{"compound": "C14H18N4O2S2Pd", "space_group": "C2, No. 5", "method": "ML-r2SCAN+rVV10", "electron effective mass [m₀]": 6.5}
{"compound": "Y2Nd4Te9", "space_group": "P-3c1, No. 165", "method": "ML-r2SCAN+rVV10", "electron effective mass [m₀]": 0.97}
{"compound": "Si6As2P6Se3", "space_group": "P31m, No. 157", "system": "carriers: electrons", "method": "ML-HSE06 with spin-orbit coupling where it matters, over all directions", "electron effective mass [m₀]": 0.42}
{"compound": "C12H11ClN2O8", "space_group": "C2/c", "method": "ML-r2SCAN+rVV10", "electron effective mass [m₀]": 6.7}
{"compound": "LaMg2In3MoO11", "space_group": "R3, No. 146", "method": "ML-r2SCAN", "electron effective mass [m₀]": 1.62}
{"compound": "B4H16C15Cl4", "space_group": "Pna2_1, No. 33", "method": "ML-r2SCAN+rVV10", "electron effective mass [m₀]": 4.0}
{"compound": "CaYAgSe2S", "space_group": "P3m1, No. 156", "method": "ML-r2SCAN", "electron effective mass [m₀]": 0.77}
{"compound": "GdMo5O8", "space_group": "P2_1/c, No. 14", "method": "ML-r2SCAN+U", "electron effective mass [m₀]": 9.2}
{"compound": "CuTe3Br", "space_group": "Pmna, No. 53", "method": "ML-r2SCAN+rVV10", "electron effective mass [m₀]": 0.68}
{"compound": "C16H24N6O6S2", "space_group": "P-1, No. 2", "method": "ML-r2SCAN+rVV10", "electron effective mass [m₀]": 7.2}
{"compound": "CsTl3C4O8", "space_group": "C2/m, No. 12", "system": "carriers: electrons", "method": "ML-HSE06 with spin-orbit coupling where it matters, over all directions", "electron effective mass [m₀]": 1.24}
{"compound": "Tm2Te3", "space_group": "R-3c, No. 167", "method": "ML-r2SCAN", "electron effective mass [m₀]": 0.76}